Machine-learning estimates, not calculations

ML-r2SCAN+rVV10 run on VN(100)/Ti₅Si₄(001) stack finished: work of separation (WoS) = 3 J/m^2
ML-r2SCAN+rVV10 run on TiGe₂(001)/Ti₂AlC(0001) stack finished: work of separation (WoS) = 4.11 J/m^2